amorphous Y72Si28 oxynitride with 27% N
functional: ML-HSE
remark: a learned potential made the glass
predicted energy gap including band tails: 3.98 eV

a-Ge26S33Se41
functional: ML-HSE
remark: a learned potential made the glass
predicted electronic gap not counting tail states: 2.68 eV

a-Si0.86Ga0.08Ti0.06O1.575N0.256
functional: ML-HSE
remark: a learned potential made the glass
predicted energy gap including band tails: 3.79 eV

a-As33Si8Se44Te15
functional: ML-r2SCAN+D3
remark: a learned potential made the glass
predicted electronic gap not counting tail states: 1.57 eV

non-crystalline silicon yttrium aluminum oxynitride (Y/(Si+Y+Al) = 0.06, Al/(Si+Y+Al) = 0.05, N/(N+O) = 0.16)
functional: ML-HSE
remark: a learned potential made the glass
predicted energy gap including band tails: 4.94 eV

a-As8Si8Se52Te32
functional: ML-HSE
remark: a learned potential made the glass
predicted electronic gap not counting tail states: 1.74 eV

amorphous 74.7SiO2-20MgO-5.3Ta2O5 (mol%)
functional: ML-r²SCAN
remark: a learned potential made the glass
predicted energy gap including band tails: 3.99 eV

a-Ge12As53Te28Se7
functional: ML-r2SCAN+D3
remark: a learned potential made the glass
predicted electronic gap not counting tail states: 1.18 eV